Estimates for ideal, clean interfaces

1. lanthanum copper oxysulfide (102) [P4/nmm] covered by sodium selenide (111) [Fm-3m]: ML-r2SCAN+rVV10 work of interfacial separation 0.44 J m-2
2. LaCu2(0001) [P6/mmm] covered by TmTl(110) [Pm-3m]: ML-r2SCAN+rVV10 work of interfacial separation 2.32 J m-2
3. zirconium disilicide (021) [Cmcm] covered by TbMg(110) [Pm-3m]: ML-r2SCAN+rVV10 work of interfacial separation 2.53 J m-2
4. YCu5(10-10) [P6/mmm] covered by tungsten disilicide (101) [I4/mmm]: ML-r2SCAN+rVV10 work of interfacial separation 3.22 J m-2
5. P63/mmc CuScO2(11-22) on Pmc21 AlInN2(100) [wurtzite (11-20)]: ML-r2SCAN+rVV10 work of interfacial separation 2.49 J m-2
6. sodium bromide (100) [Fm-3m] covered by tantalum nitride (10-10) [P-62m]: ML-r2SCAN+rVV10 (remark: this method failed a lab check: work of separation) work of interfacial separation 0.9 J m-2
7. Cs2HgO2(001) [I4/mmm] covered by gallium phosphide (100) [F-43m]: ML-r2SCAN+rVV10 work of interfacial separation 0.38 J m-2
8. RuAl2(111) [Fddd] covered by titanium trialuminide (101) [I4/mmm]: ML-r2SCAN+rVV10 (remark: this method failed a lab check: work of separation) work of interfacial separation 3.26 J m-2
9. Pm-3m TmMg(100) on I-42d CuGaTe2(103): ML-r2SCAN+rVV10 (remark: this method failed a lab check: work of separation) work of interfacial separation 2.45 J m-2
10. platinum(II) sulfide (110) [P4_2/mmc] covered by zirconia(101) [P4_2/nmc]: ML-r2SCAN+rVV10 work of interfacial separation 0.82 J m-2
11. P63/mmc RhTe(10-10) on Pm-3m RbCaF3(100): ML-r2SCAN+rVV10 (remark: this method failed a lab check: work of separation) work of interfacial separation 0.2 J m-2
12. TiN(001) on V-ended V3Si(111) (A15 structure): ML-r2SCAN+rVV10 (remark: this method has passed no lab check, and failed one on pairs that react) work of separation (WoS) 2.99 J m-2
13. R-3m Y2C(10-14) on 4H SiC(11-20): ML-r2SCAN+rVV10 (remark: this method failed a lab check: work of separation) work of interfacial separation 3.24 J m-2
14. gallium nitride (110) [F-43m] covered by NdRhO3(100) [Pnma]: ML-r2SCAN+rVV10 work of interfacial separation 2.45 J m-2
15. titanium dioxide (100) [P4_2/mnm] covered by zirconium carbide (100) [Fm-3m]: ML-r2SCAN+rVV10 (remark: this method failed a lab check: work of separation) work of interfacial separation 0.81 J m-2
16. silicon nitride (10-10) [P31c] covered by rhodium(110) [Fm-3m]: ML-r2SCAN+rVV10 (remark: this method failed a lab check: work of separation) work of interfacial separation 2.83 J m-2